A fitted model's guesses for real and hypothetical materials:

| Formula | Method | Remark | Interfacial work of separation [J/m2] |
|---|---|---|---|
| film of CaTe(100) (Fm-3m) on Hf(10-11) (P63/mmc) | ML-r2SCAN+rVV10 | this method failed a lab check | 1.48 |
| film of ZnAs(010) (Pbca) on ZnO(11-20) (P63mc), coincidence cell 2 | ML-r2SCAN+rVV10 | this method failed a lab check | 0.96 |
| film of LiCl(100) (Fm-3m) on MnAs(10-10) (P63/mmc) | ML-r2SCAN+rVV10 | this method failed a lab check | 0.24 |
| film of CaSe(100) (Fm-3m) on Al2O3(0001) (R-3c) | ML-r2SCAN+rVV10 | this method failed a lab check | 1.23 |